Surrogate-model predictions

Within estimated HSE06, carbon hopping via vacancies in Si2N2O (Cmc21) (orthorhombic, on N's site, paired with a vacancy of N, charge 0) is found to have a long-range migration barrier of 4.72 eV.
Within estimated r2SCAN, interstitial Ga atoms with charge +3 in zinc-blende ZnTe is found to have a migration barrier of 1.07 eV.
Ag interstitial carrying total charge 0 in C (diamond-cubic) was studied in ML-predicted r2SCAN, where its energy barrier for diffusion (excluding formation) equals 1.87 eV.
Within ML-predicted r2SCAN, Ga in interstitial configuration, q = +3 in tetragonal ZrO2 is found to have a migration barrier of 1.89 eV.
Within estimated r2SCAN, vacancy-mediated Cl_F (V_F partner) in charge state -1 in fluorite CaF2 is found to have a migration barrier of 2.96 eV.
Within estimated r2SCAN, Si migration by the interstitial mechanism in AlN (P63mc) (wurtzite, charge +2) is found to have a migration barrier of 1.35 eV.
Interstitial Al atoms with charge 0 in Si (diamond-cubic) was studied in ML-HSE06, where its energy barrier for diffusion (excluding formation) equals 1.48 eV.
Within ML-predicted r2SCAN, I in interstitial configuration with charge -1 in β-Si3N4 is found to have an energy barrier for diffusion (excluding formation) of 0.13 eV.
S_i^-2 in Cu2O (Pn-3m) (cuprite) was studied in ML-predicted r2SCAN, where its hopping barrier for long-range diffusion equals 0.38 eV.
Within ML-estimated r2SCAN, Ca_Ta + V_Ta complex in TaN (P-6m2) (WC-type) is found to have a migration barrier of 3.77 eV.
Within surrogate r2SCAN, interstitial Sc atoms with charge +1 in La2O3 (hexagonal) is found to have a migration barrier of 1.39 eV.
Within estimated r2SCAN, Ca(i) with charge +2 in zircon, ZrSiO4 is found to have a kinetic barrier to long-range diffusion of 0.32 eV.
Within estimated r2SCAN, Mg_C–V_C pair, q = -4 in SiC (P63mc) (4H) is found to have a hopping barrier for long-range diffusion of 4.01 eV.
The 0 state of diffusing Pd interstitials in Y3Al5O12 (garnet) was studied in estimated r2SCAN, where its migration enthalpy equals 0.58 eV.
Within ML-predicted r2SCAN, Cd on interstitial sites carrying total charge +2 in rutile GeO2 is found to have a migration barrier of 0.27 eV.
Within estimated r2SCAN, Ti interstitial carrying total charge +4 in InGaAs2 (ordered zinc-blende) is found to have an activation energy for migration of 1.54 eV.
Ar(i)^0 in wurtzite ZnO was studied in ML-predicted r2SCAN, where its migration barrier equals 0.68 eV.
Si in interstitial configuration, q = -2 in WS2 (bulk 2H) was studied in ML-predicted HSE06, where its hopping barrier for long-range diffusion equals 1.14 eV.
Diffusing S interstitials, q = +2 in rhombohedral LiTaO3 was studied in surrogate r2SCAN, where its migration barrier equals 1.3 eV.
Within ML-r2SCAN, the Pd_Pt-V_Pt pair in Pt (Fm-3m) (fcc) is found to have a migration enthalpy of 1.45 eV.
Diffusing Co interstitials carrying total charge +2 in Al2O3 (R-3c) (corundum) was studied in ML-predicted r2SCAN, where its migration barrier equals 3.17 eV.
Interstitial H atoms, q = -1 in InP (F-43m) (zinc-blende) was studied in estimated r2SCAN, where its kinetic barrier to long-range diffusion equals 1.1 eV.
Within ML-r2SCAN, Li substituting B and migrating via a B vacancy in the -5 charge state in BN (F-43m) (zinc-blende) is found to have a long-range migration barrier of 3.01 eV.
Within ML-r2SCAN, the +3 state of interstitial La atoms in GaSb (F-43m) (zinc-blende) is found to have a migration enthalpy of 1.3 eV.
Interstitial vanadium diffusion in InGaZnO₄ (No. 10) (ordered crystalline, doubly positive) was studied in ML-predicted HSE06, where its migration barrier equals 1.21 eV.
Hf(Cd) diffusing via V(Cd) carrying total charge -2 in zinc-blende CdTe was studied in ML-HSE06, where its hopping barrier for long-range diffusion equals 1.48 eV.
Within estimated r2SCAN, As_S + V_S complex in charge state 0 in ZnS (F-43m) (zinc-blende) is found to have a migration enthalpy of 2.25 eV.
Within surrogate r2SCAN, Ru in interstitial configuration, q = +2 in GaP (F-43m) (zinc-blende) is found to have a migration barrier of 1.28 eV.
Cadmium migration by the vacancy mechanism in NiSi2 (Fm-3m) (fluorite-type, on Ni's site, paired with a vacancy of Ni) was studied in ML-predicted r2SCAN, where its energy barrier for diffusion (excluding formation) equals 3.46 eV.
Be on the Sn site paired with a Sn vacancy, q = -6 in SnO2 (P42/mnm) (rutile) was studied in estimated r2SCAN, where its kinetic barrier to long-range diffusion equals 1.83 eV.
Mobile interstitial Ru, q = +2 in zinc-blende AlAs was studied in ML-r2SCAN, where its migration enthalpy equals 1.47 eV.
The 0 state of Pt in interstitial configuration in ZnSe (zinc-blende) was studied in ML-predicted HSE06, where its migration barrier equals 0.74 eV.